Every entry in this file is a machine-learned estimate of what the listed functional would return, not a calculated or measured result. Some random noise has been added.

What does estimated r2SCAN+rVV10 give for the interfacial work of separation of TiN(001) on TaN-terminated ε-Fe2N-type Ta2N(11-21) with 0.33 ML of Cl where the two meet (remark: this method has passed no lab check, and failed one on pairs that react)? 0.42 J m⁻².
If you need the binding energy (positive if they attract) (between neutral defects) for substitutional As on the N site paired with substitutional Br on the N site in alpha-GaN, estimated HSE06 gives 0.6 eV.
Result for a layer of Rh(001) on a substrate of Ga2O3(11-20) (corundum type) with H at 1/4 monolayer coverage sandwiched between them (remark: not checked against measurements), estimated r²SCAN level, work of separation after relaxation: 1.3 J m⁻².
With estimated r²SCAN, the segregation energy (best interface site versus semiconductor bulk, negative values favour pile-up) for an extra O atom between lattice sites at the LaZn5/Ge(100) interface (remark: an idealized interface) is about -1.6 eV.
We report the estimated HSE06 pairing energy for neutral pair from neutral constituents (> 0 is attractive) for vanadium on C's site next to interstitial Ru in C (Fd-3m) as 3.9 eV.
Evaluating the cumulative binding energy for a vacant site bordered by one Sb and two S in substitutional positions in diamond-cubic Ge (remark: all defects neutral) with estimated HSE06 gives about 6.2 eV.
With exchange and correlation described by estimated HSE06, the pair binding energy (neutral pair from neutral constituents, positive if bound) for La_Ge–Y_Ge in Ge is about 2.5 eV.
For Sb substituting for Si at the boundary between SiGe(110) and a film of Cr (bcc) (remark: an idealized interface), the estimated r²SCAN interface segregation energy (lowest-energy interface site minus semiconductor bulk site) is -0.5 eV.
The estimated r²SCAN number for the work of separation of Au(001)/Si-terminated FeSi-type CoSi(111) with 0.88 ML of Mn between film and substrate (remark: not checked against measurements) is 2.8 J m⁻².
In the estimated r²SCAN description of Ru(0001) bonded to X1 oxyorthosilicate-type La2SiO5(-101) with S at a coverage of 0.82 ML in between (remark: not checked against measurements), the relaxed separation work (lower of the values for leaving the impurity on the film or on the substrate) is 0.08 J m⁻².
Going by estimated r²SCAN, the interfacial segregation energy (energy at the preferred interface site, taking the semiconductor interior as zero) for one N atom in an interstitial position at the interface of VPd3 (relaxed from COD 2311010) on SiGe(100) (remark: an idealized interface) should be about -1.8 eV.
For the Sn(100)/B-type pentoxide-type Nb2O5(111) stack with a sheet density of 5.0e14 F atoms per cm² between the layers (remark: this method failed a lab check: a work of adhesion's change between two substrates), we find the estimated r2SCAN+rVV10 film-substrate work of separation (including relaxation, with the impurity remaining on the surface where it is more stable) to be 1.0 J m⁻².
Our estimated HSE06 estimate of the binding energy (neutral pair from neutral constituents, > 0 is attractive) for the scandium-vacancy pair (Sc_i–Vac_O) in α-SnO (P4/nmm) is 0.7 eV.
